Neural-network predictions for real and hypothetical materials (not first-principles results):

We ran ML-r2SCAN+rVV10 on the ML WS₂/VN (100) interface and found that its energy per unit area to separate the interface into unrelaxed slabs is 0.57 J/m2. We ran ML-r2SCAN on Zr3NbC2As2 [C2/m] and found that its plasma energy is 3.33 eV. We ran ML-r2SCAN on Tl in Cu at 500 K and found that its grain-boundary segregation free energy ΔG_seg is -0.75 eV. We ran ML-r2SCAN+U+rVV10 on C4H12CuO9 [Cc] and found that its estimated electronic band gap is 2.53 eV. We ran ML-r2SCAN on Dy₂Ta₃Si₄ [P2₁/c, #14] and found that its formation enthalpy is -0.79 eV per atom. We ran ML-r2SCAN+rVV10 with HSE06 band edges on Mg₃P₂O₈ (011)/Cu₂O (110) and found that its VBM of Mg₃P₂O₈ relative to Cu₂O is -3.74 eV. When glassy Cu₆₄B₈Pd₁₁Zr₁₇ is calculated with ML-r2SCAN (remark: a learned potential made the glass), the ΔE_f is -0.11 eV per atom. We ran ML-r2SCAN+rVV10 on Fm-3m ThGe(100) on Pmmn Cu3Al(001) (remark: this method failed a lab check) and found that its work of separation is 2.23 J/m2.